Surrogate-model predictions

Task: estimate the ML-estimated r2SCAN+rVV10 result for cubic FeRh(110) with a cubic LiZn(111) overlayer.
Answer: interfacial work of separation 2.3 J m-2

Task: estimate the ML-estimated r2SCAN+rVV10 result for hexagonal Tl(0001) with an orthorhombic NiSi(111) overlayer.
Answer: interfacial work of separation 1.8 J m-2

Q: What does ML-estimated r2SCAN+rVV10 give for orthorhombic YCrO3(110) with an orthorhombic FeSi2(010) overlayer?
A: The interfacial work of separation is 1.8 J m-2.

Task: estimate the ML-estimated r2SCAN+rVV10 result for orthorhombic CaZrO3(001) with a cubic NaCl(110) overlayer.
Answer: interfacial work of separation 1 J m-2

Task: estimate the ML-estimated r2SCAN+rVV10 result for rhombohedral PdCoO2(0001) with a tetragonal PaAs2(001) overlayer.
Answer: interfacial work of separation 3.9 J m-2

Q: What does ML-estimated r2SCAN+rVV10 give for C2/m Sr2Ru3O10(10-1) on Pca21 CoAsS(100) (remark: this method failed a lab check: work of separation)?
A: The interfacial work of separation is 1.9 J m-2.

Q: What does ML-estimated r2SCAN+rVV10 give for P63/mmc Re(0001) on R-3c GaF3(10-14) (remark: this method failed a lab check: work of separation)?
A: The interfacial work of separation is 1.3 J m-2.

Q: What does ML-estimated r2SCAN+rVV10 give for Cmcm BaPd(010) on Pm-3m PrHg(110)?
A: The interfacial work of separation is 1 J m-2.

Task: estimate the ML-estimated r2SCAN+rVV10 result for tetragonal Hf5Te4(110) with a tetragonal NbIr(100) overlayer.
Answer: interfacial work of separation 2.9 J m-2

Task: estimate the ML-estimated r2SCAN+rVV10 result for tetragonal LaOF(100) with a monoclinic MgWO4(110) overlayer.
Answer: interfacial work of separation 0.9 J m-2

Task: estimate the ML-estimated r2SCAN+rVV10 result for Pm-3m HoMg(100) on P6/mmm HfB2(0001).
Answer: interfacial work of separation 4.3 J m-2

Task: estimate the ML-estimated r2SCAN+rVV10 result for rhombohedral Mo3Te4(11-20) with a monoclinic TaSe3(001) overlayer.
Answer: interfacial work of separation 0.4 J m-2

Q: What does ML-estimated r2SCAN+rVV10 give for cubic YRh2(111) with a hexagonal Ru(0001) overlayer?
A: The interfacial work of separation is 3.9 J m-2.

Q: What does ML-estimated r2SCAN+rVV10 give for rhombohedral TlSbTe2(0001) with a rhombohedral B6O(10-11) overlayer?
A: The interfacial work of separation is 1 J m-2.

Q: What does ML-estimated r2SCAN+rVV10 give for cubic Al(100) with a cubic ZrRh3(111) overlayer?
A: The interfacial work of separation is 4.4 J m-2.

Q: What does ML-estimated r2SCAN+rVV10 give for rhombohedral RbDyO2(0001) with a tetragonal Ti2N(111) overlayer (remark: this method failed a lab check: work of separation)?
A: The interfacial work of separation is 0.5 J m-2.